Estimates, from a fitted model

# ML-estimated highest optical phonon frequency [wavenumbers]; ML-estimated mean atomic volume [Å³]; ML-estimated thermal conductivity [W/(m K)]; ML-estimated polycrystalline shear modulus [GPa]; ML-estimated melting temperature [K]
NdSiO$_3$: 927, 12.71, 2.50, 62, 2000
BaGe0.2Sn1.8As2: 219, 29.0, 1.28, 26.5, 1200
Cs$_6$NiSe$_4$: 232, 41.0, 0.54, 6.6, 980
Re$_3$P$_7$: 532, 14.59, 17.6, 144, 1900
Gd0.85Bi0.15InO3: 638, 13.61, 2.56, 66, 2000
Mg2As1.63P0.37O7: 1105, 11.65, 3.75, 54, 1400
Rh$_3$V$_2$O$_8$: 721, 10.38, 6.1, 68, 1700
Cu$_3$ZrS$_3$Cl: 389, 19.02, 1.34, 24.4, 1300
iodine trifluoride: 601, 17.30, 1.14, 8.9, 350
Rb$_4$SnS$_3$: 280, 35.0, 0.81, 7.3, 970
Fe$_3$In$_2$Te$_2$ (R$\bar{3}$m, rhombohedral): 251, 20.6, 2.61, 21.5, 1000
Zr$_{0.99}$In$_{0.01}$S$_2$: 333, 22.6, 7.5, 25.5, 1700
Mn$_4$HgGe$_2$As$_2$C$_2$: 773, 15.77, 3.10, 40.4, 1100
Y3HgN (Pm-3m): 334, 21.6, 2.42, 68, 1900
InHf6Se8: 249, 21.8, 2.29, 38.9, 1900
Ba$_2$SrWS$_6$ (P2$_1$/c, monoclinic): 465, 26.3, 0.82, 19.4, 1600
Rb2NaYI6: 173, 43.5, 0.50, 6.2, 880
DyNi2O5: 695, 10.57, 3.49, 71, 1700
Ge2H2O3: 2121, 13.27, 2.15, 13.3, 500
Sm$_6$HfCu$_3$As$_2$O$_{19}$: 778, 13.03, 2.01, 58, 1900
BeCd$_{0.92}$Zn$_{0.08}$Sn$_2$As$_4$: 511, 24.5, 3.25, 33.1, 1100
Sm0.95Co0.05N: 415, 15.78, 3.79, 82, 2300
Ba$_2$Fe$_{0.15}$Co$_{0.85}$WO$_6$: 817, 13.29, 2.67, 62, 2000
Sr$_{0.94}$Ba$_{0.06}$O: 312, 17.37, 4.42, 55, 2500
TbGa3(BO3)4: 1346, 9.54, 4.70, 73, 1500
InSb0.39P0.61: 314, 28.6, 7.1, 28.2, 990
In$_{0.1}$B$_{0.9}$N: 1489, 9.22, 18.7, 112, 1700
CsGdTe4: 190, 37.1, 0.81, 15.2, 1200
V$_2$FeSe$_4$: 297, 18.12, 3.00, 37.3, 1400
Sb$_4$O$_7$: 772, 14.57, 3.60, 40.5, 1200
La$_2$PrAs$_3$: 196, 28.2, 1.86, 41.1, 2100
PrMgGe$_2$: 269, 21.9, 15.0, 44.2, 1400